Machine-learning estimates, not calculations

R32 Ni3S2(10-11) on a Pnnm CrB4(101) substrate / ML-r2SCAN+rVV10 / ideal work of separation: 2.73 J/m^2